crystal, functional, remark, barrier height for electrons going from the semiconductor to the insulator [eV]
a-Ti0.6La0.4O1.31P0.33/Si insulator-semiconductor interface, ML-r2SCAN with hybrid band edges, a learned potential made the glass; this method failed a lab check, 1.0
amorphous Mg0.6Ba0.4O1.9 on 4H-SiC, ML-r2SCAN with hybrid band edges, a learned potential made the glass; this method failed a lab check, 0.5
amorphous Sc0.6Nd0.4O1.5 on Si, ML-r2SCAN with hybrid band edges, a learned potential made the glass; this method failed a lab check; 4f levels left out, 1.7
a-Nb0.9Ga0.1O2.4/GaN insulator-semiconductor interface, ML-r2SCAN with hybrid band edges, a learned potential made the glass; this method failed a lab check, 0.8
a-Ta0.9Sm0.1O2.4/4H-SiC insulator-semiconductor interface, ML-r2SCAN with hybrid band edges, a learned potential made the glass; this method failed a lab check; 4f levels left out, 0.3
a-Mg0.7Y0.3O1.15/Si3Ge insulator-semiconductor interface, ML-r2SCAN with hybrid band edges, a learned potential made the glass; this method failed a lab check, 1.8
a-Dy0.9Ca0.1O1.45/GaN insulator-semiconductor interface, ML-r2SCAN with hybrid band edges, a learned potential made the glass; this method failed a lab check; 4f levels left out, 1.3
a-Lu0.7Ti0.3O1.65/InGaAs2 insulator-semiconductor interface, ML-r2SCAN with hybrid band edges, a learned potential made the glass; this method failed a lab check, 2.5
a-Ge0.7Ba0.3O1.7/Si insulator-semiconductor interface, ML-r2SCAN with hybrid band edges, a learned potential made the glass; this method failed a lab check, 0.7
amorphous Dy2Zr2O7 on 3C-SiC, ML-r2SCAN with hybrid band edges, a learned potential made the glass; this method failed a lab check; 4f levels left out, 2.6
amorphous Ga2Ti2O7 on GaN, ML-r2SCAN with hybrid band edges, a learned potential made the glass; this method failed a lab check, 1.1
a-Al0.9La0.1O1.5/1L-WSe2 insulator-semiconductor interface, ML-r2SCAN with hybrid band edges, a learned potential made the glass; this method failed a lab check, 1.7
a-Lu0.9Al0.1O1.5/GaN insulator-semiconductor interface, ML-r2SCAN with hybrid band edges, a learned potential made the glass; this method failed a lab check, 1.4
amorphous Al0.6Ga0.4O1.5 on 4H-SiC, ML-r2SCAN with hybrid band edges, a learned potential made the glass; this method failed a lab check, 0.0
a-Al0.6Zn0.4O1.3/1L-WSe2 insulator-semiconductor interface, ML-r2SCAN with hybrid band edges, a learned potential made the glass; this method failed a lab check, 0.8
a-Hf0.9Si0.1O2/4H-SiC insulator-semiconductor interface, ML-r2SCAN with hybrid band edges, a learned potential made the glass; this method failed a lab check, 1.1